| compound | symmetry | functional | unscreened Drude ħω_p [eV] |
|---|---|---|---|
| HgCu3Mo4O12 | Im-3 | ML-r²SCAN+U | 2.46 |
| Sr2Ag5SnGePd2 | Fmmm | ML-DFT (r2SCAN) | 3.90 |
| CaYRh2 | P4/mmm | ML-DFT (r2SCAN) | 5.77 |
| ZrTi2InC | P4/mmm | ML-DFT (r2SCAN) | 2.60 |
| DySc7Co8Sn8C4 | Pm | ML-DFT (r2SCAN) | 2.17 |
| Nb6CSe | R-3m | ML-DFT (r2SCAN) | 3.14 |
| SrPtAgGa2 | I-4m2 | ML-DFT (r2SCAN) | 5.53 |
| CaLaPt10Bi2 | P-4m2 | ML-DFT (r2SCAN) | 2.93 |
| Sr2Au4Ga3Sb | P-4m2 | ML-DFT (r2SCAN) | 4.74 |
| ZnMn4N3 | P6_3/mmc | ML-DFT (r2SCAN) | 2.50 |
| Mn2GaFe13B4W4 | P63mc | ML-DFT (r2SCAN) | 2.08 |
| Sc7Bi3 | Cmmm | ML-r²SCAN+rVV10 | 2.17 |